A fitted model's guesses for materials that may not exist.

We ran ML-r2SCAN on Hf6ZrTi2Fe9 intermetallic in P-3m1, #164 and found that its ε2^inter(0.75 eV) is 25.8.